According to ML-r2SCAN, CdCs₆H₂₂Re₂ in P2₁, No. 4 has an effective mass of a hole (m*_h) of 15.0 m_e.
At the ML-r2SCAN+U+rVV10 level, CsFe₆I₂₄Na₂Tl₃ in Cm, No. 8 shows an effective mass of a hole (m*_h) of 3.5 m_e.
According to ML-r2SCAN+rVV10, C28H22Br4O4 in P-1 has an effective mass of a hole (m*_h) of 6.5 m_e.
At the ML-r2SCAN level, Cs₄F₁₄Ge₂PaRb₂ in P1̄, No. 2 shows an effective mass of a hole (m*_h) of 48 m_e.
According to ML-r2SCAN, CaHgO₆Ti₂ in P4̄m2, No. 115 has an effective mass of a hole (m*_h) of 1.86 m_e.
At the ML-r2SCAN+rVV10 level, K3LaLu2Se6 in C2/m shows an effective mass of a hole (m*_h) of 0.82 m_e.
According to ML-r2SCAN+rVV10, BiNaO₈W₂ in I4̄, No. 82 has an effective mass of a hole (m*_h) of 1.75 m_e.
At the ML-r2SCAN level, BiCrO₆W in P4̄, No. 81 shows an effective mass of a hole (m*_h) of 3.3 m_e.
At the ML-r2SCAN level, AcNb3AgB3O14 in P21/c shows an effective mass of a hole (m*_h) of 13.3 m_e.
According to ML-r2SCAN+rVV10, Si3As2S3 in Imm2 has an effective mass of a hole (m*_h) of 0.64 m_e.
According to ML-r2SCAN+U, LiNbO₁₄P₄V in P1, No. 1 has an effective mass of a hole (m*_h) of 22.4 m_e.
According to ML-r2SCAN+rVV10, GeSi2Te5 in C2/m has an effective mass of a hole (m*_h) of 0.65 m_e.
According to ML-r2SCAN+U, Cu₆MoO₈ in Pm3̄, No. 200 has an effective mass of a hole (m*_h) of 2.59 m_e.
At the ML-r2SCAN+rVV10 level, C3H10NI in P-1 shows an effective mass of a hole (m*_h) of 5.0 m_e.
At the ML-r2SCAN+rVV10 level, Be₃MgTe₄ in P4̄m2, No. 115 shows an effective mass of a hole (m*_h) of 0.56 m_e.
At the ML-r2SCAN+rVV10 level, C₈H₈Ag₂N₄O₅Tc in P1̄, No. 2 shows an effective mass of a hole (m*_h) of 9.3 m_e.
According to ML-r2SCAN, Ba3In2NpO9 in P-3m1 has an effective mass of a hole (m*_h) of 10.1 m_e.
According to ML-r2SCAN, Ba₂CrH₇ in R3̄m, No. 166 has an effective mass of a hole (m*_h) of 22.1 m_e.
According to ML-r2SCAN+rVV10, AgC3N2H6S in P-1 has an effective mass of a hole (m*_h) of 2.82 m_e.
At the ML-r2SCAN level, AuK₃Si₄ in Pmmn, No. 59 shows an effective mass of a hole (m*_h) of 0.54 m_e.
At the ML-r2SCAN level, Ba₂O₅Pu in C2/c, No. 15 shows an effective mass of a hole (m*_h) of 12.0 m_e.
According to ML-r2SCAN, Rb3Ti4AgSO13 in P1 has an effective mass of a hole (m*_h) of 17.8 m_e.
At the ML-r2SCAN level, CuO₁₅S₆Zn₂ in Fmm2, No. 42 shows an effective mass of a hole (m*_h) of 8.5 m_e.
At the ML-r2SCAN+rVV10 level, Mg₆Sb₂Te₃ in I4̄m2, No. 119 shows an effective mass of a hole (m*_h) of 0.80 m_e.